Estimates for ideal, clean interfaces

* rhombohedral CdCl2(0001)/cubic ScPdSb(100) stack: ML-r²SCAN+rVV10 work of separation (WoS) 0.4 J/m²
* rhombohedral InF3(01-12)/cubic Xe(111) stack: ML-r²SCAN+rVV10 work of separation (WoS) 0.2 J/m²